Calculated results with some random noise added

La2O3 [P-3m1], Na migration by the interstitial mechanism, hexagonal, charge +1 by approximate HSE => E_mig within the (0 0 1) plane 1.34 eV